Machine-learning estimates, not calculations

HfO2 (Pca21), single N atom replacing O as a nearest neighbour of the Cr_i defect
functional: estimated HSE06
remark: shallow levels aren't counted
ε(0/-1) referenced to the valence band edge: 4.13 eV